Estimated by a model fitted to DFT

Cmce Ga(001) on Pm-3m HfRu(111); estimated r2SCAN+rVV10; work of separation per unit area: 4.01 J/m2
R-3c Al2O3(0001) on I41/a BaWO4(112); estimated r2SCAN+rVV10; work of separation per unit area: 1.22 J/m2
Fm-3m Cu(110) on Fm-3m PbS(100); estimated r2SCAN+rVV10 (remark: this method failed a lab check: work of separation); work of separation per unit area: 1.43 J/m2
P63/mmc Hf(0001) on P4/nmm LaOF(100); estimated r2SCAN+rVV10 (remark: this method failed a lab check: work of separation); work of separation per unit area: 1.43 J/m2